Machine-learning estimates, not calculations

compound & method & remark & work of separation [J/m²] \\
\hline
Fm-3m Rh2P(111) on Fm-3m Rb2Te(111) & ML-predicted r2SCAN+rVV10 & this method failed a lab check: work of separation & 0.61 \\
cubic lead selenide (100)/skutterudite cobalt triantimonide (110) & ML-predicted r2SCAN+rVV10 & - & 0.81 \\
cubic Co2MnSi(110)/rhombohedral lanthanum aluminate (10-14) & ML-predicted r2SCAN+rVV10 & this method failed a lab check: work of separation & 1.32 \\
orthorhombic yttrium monosilicide (010)/orthorhombic copper germanium telluride (010) & ML-predicted r2SCAN+rVV10 & - & 1.3 \\
cubic scandium dodecaboride (110)/antiperovskite K3OI(110) & ML-predicted r2SCAN+rVV10 & this method failed a lab check: work of separation & 1.6 \\
cubic ZrIr3(111)/rhombohedral La4Ti3O12(0001) & ML-predicted r2SCAN+rVV10 & this method failed a lab check: work of separation & 1.74 \\
orthorhombic aluminum tantalate (010)/cubic ScPtSb(110) & ML-predicted r2SCAN+rVV10 & - & 1.15 \\
trigonal calcium magnesium nitride (10-11)/trigonal Ag2BaS2(10-11) & ML-predicted r2SCAN+rVV10 & - & 0.71 \\
pyrite-type palladium diantimonide (111)/trigonal CaMg2Sb2(0001) & ML-predicted r2SCAN+rVV10 & this method failed a lab check: work of separation & 1.65 \\
orthorhombic copper germanium telluride (121)/rhombohedral molybdenum disulfide (0001) & ML-predicted r2SCAN+rVV10 & this method failed a lab check: work of separation & 0.21 \\
Pnma GeS(100) on R3c LiNbO3(11-20) & ML-predicted r2SCAN+rVV10 & - & 0.29 \\
bcc molybdenum(110)/tetragonal magnesium fluoride (100) & ML-predicted r2SCAN+rVV10 & this method failed a lab check: work of separation & 0.67 \\
sillenite bismuth silicon oxide (110)/cubic magnesium ditelluride (110) & ML-predicted r2SCAN+rVV10 & - & 0.76 \\
hexagonal magnesium(10-11)/hexagonal ruthenium(0001) & ML-predicted r2SCAN+rVV10 & - & 2.98 \\
Cu(001) on Ga-ended Ti2GaC(0001) (211 MAX structure) & ML-predicted r2SCAN+rVV10 & this method has passed no lab check, and failed one on pairs that react & 3.19 \\
Fd-3m LuIr2(110) on Fm-3m Cu(110) & ML-predicted r2SCAN+rVV10 & - & 4.51 \\